ML-r²SCAN gives a dilute Al solute in La (space group Im-3m) a heat of solution from its element of -0.5 eV.

ML-r²SCAN gives Sc8Sb4PSe3 (space group R-3m) a shear modulus of 50 GPa.

ML-r²SCAN+rVV10 predicts that the NaInI4O12 bilayer (remark: this method failed a lab check) has a work of separation of 0.76 J/m².

ML-HSE06 predicts that monoclinic InY3S6 (space group Cc, no. 9) has an estimated band gap of 2.8 eV.

an ML model of a dielectric-dependent hybrid+SOC predicts that PbZr0.75Ti0.25O3/BiScO3 on KTaO3(001) (remark: this method failed a lab check) has an electron barrier from the first layer into the second of 0.3 eV.

ML-r²SCAN gives the Si (110)/Mg2Er interface an interface energy of -0.2 J/m².

ML-HSE06 predicts that tetragonal Co2BaTe4 (space group I41/a, no. 88) has an estimated band gap of 0.3 eV.

ML-r²SCAN predicts that trigonal SnNi8Sc3Y (space group P3m1, no. 156) has an estimated band gap of 0.0 eV.

ML-HSE06+SOC gives the interface of In0.3125Al0.25Ga0.4375As with Hg0.5625Mg0.4375Te on a (001) CdTe substrate (remark: this method failed a lab check) an electron barrier from the first layer into the second of 0.6 eV.

ML-r²SCAN+rVV10 gives trigonal MgPbGeCl6 (space group P-31c, no. 163) an estimated band gap of 3.5 eV.

an ML model of the study of a defect (r²SCAN+rVV10, against HSE06's band edges) predicts that Te at the I position in triclinic La7C2I11Br2 (space group P-1, no. 2) (remark: further charges may be stable) has a defect's formation energy in mid-gap, under the growth that favours it of 0.6 eV.

ML-r²SCAN gives the Re3Mn–amorphous Al2O3 interface (remark: a learned potential made the glass; this method failed a lab check) an effective work function of 4.2 eV.

ML-r²SCAN gives rhombohedral PtNi8In3 (space group R3m, no. 160) an estimated band gap of 0.0 eV.

ML-r²SCAN+rVV10 gives glassy Ge3In7P9S81 (remark: a learned potential made the glass) a formation energy of -0.1 eV/atom.

ML-r²SCAN gives orthorhombic Zn2AuLi5 (space group Pbam, no. 55) a formation energy of -0.3 eV per atom.

ML-r²SCAN gives triclinic Ca2RaBa3O6 (space group P-1, no. 2) a static dielectric constant of 33.

ML-HSE06 predicts that triclinic Fe3VThAsO10 (space group P-1, no. 2) has an estimated band gap of 2.2 eV.

ML-r²SCAN gives monoclinic In2La5Ba5 (space group C2/m, no. 12) a plasma frequency of 1.4 eV.

ML-r²SCAN gives cubic CoNiV6 (space group Pm-3, no. 200) a bulk modulus of 217 GPa.

ML-r²SCAN gives palladium in aluminum at 850 K a free energy of segregation to grain boundaries of -0.4 eV.

ML-r²SCAN with HSE06's shift predicts that amorphous Pt55Al45 oxynitride with 12% N (remark: a learned potential made the glass; this method failed a lab check) has an estimated Tauc gap of 3.6 eV.

ML-r²SCAN predicts that the (0 0 1) surface plane of monoclinic Cr2MnAg2S6 (space group C2/m, no. 12) (from the bulk band edges) has an ionization energy of 4.0 eV.

ML-r²SCAN+rVV10 predicts that the (110) surface of ScBiRuWO8 (space group C2/c) has a surface energy of 1.0 J/m².

ML-r²SCAN gives the Ni3W–amorphous HfSiO4 interface (remark: a learned potential made the glass; this method failed a lab check) an effective work function of 4.5 eV.